Estimates, from a fitted model

Columns: ML-estimated melting point [kelvin]; ML-estimated heat of formation [eV per atom]; ML-estimated coefficient of thermal conductivity [W/(m K)]; ML-estimated tensile modulus [GPa]
BiCdLiAs = 837 -0.32 1.45 44.6
Au5P = 941 0.03 30.1 55
Te3PdO8 = 1017 -1.01 3.21 91
Zr0.5Ti0.5Si2 = 1811 -0.65 37.6 253
LaO2 = 2513 -3.27 6.0 162
Ge2O3F2 = 1018 -2.21 6.2 122
AlBa (Cmcm) = 1077 -0.24 5.4 40.5
I2O7 = 465 -0.14 5.6 58
HgNi2F5 = 1071 -1.97 2.01 78
WAl2O6 (Pbcn) = 1896 -2.85 8.7 351
CoLiAsHO3 = 960 -1.42 1.82 60
YCsF4 = 1190 -3.98 1.89 49.9
LiHf = 1231 0.02 24.9 67
WEuK3Cl12 = 655 -1.81 0.71 17.3
YbNa3F6 = 1229 -3.54 2.65 70
CaLa2O4 = 2290 -3.57 2.35 135
GaMg2AgTe4 = 1133 -0.66 1.38 39.7
PbSr2S4 (Fd-3m) = 1334 -1.47 0.95 51
EuSn6Ga6Zr10 = 1755 -0.68 6.3 145
AlTa3 = 2296 -0.16 11.9 171
Cu2KTeS6 = 752 -0.37 0.96 39.2
CdMnN3 = 1093 0.17 7.0 108
Fe2CdBr8 = 578 -0.78 1.04 20.4
NiLuN2 (Amm2) = 1779 -0.94 13.7 243